crystal	functional	remark	effective gate work function φm,eff [eV]
a-ZrO2 with a Hf3La metal gate	ML-r2SCAN	a learned potential made the glass; this method failed a lab check	3.6